Surrogate-model predictions

Formula & Symmetry & Case & Theory & Result \\
\hline
tetragonal ZrO2 & - & Ga_Zr bound to a nearest-neighbour Zr vacancy in charge state -5 & ML-estimated r2SCAN & migration enthalpy 2.43 eV \\
zinc-blende AlAs & - & Si_Al-V_Al pair, q = -2 & estimated r2SCAN & rate-limiting migration barrier 2.4 eV \\
WSe2 & P63/mmc & Ti interstitial carrying total charge 0, bulk 2H & ML-predicted HSE06 & diffusion barrier 1.47 eV \\
SiO2 & - & Pd in interstitial configuration carrying total charge +2, α-quartz & estimated r2SCAN & long-range migration barrier 0.51 eV \\
fluorite CaF2 & - & Br(i)^-1 & estimated r2SCAN & migration barrier 0.88 eV \\
SiC & F-43m & interstitial Sn atom with charge 0, 3C & ML-predicted r2SCAN & migration barrier 2.25 eV \\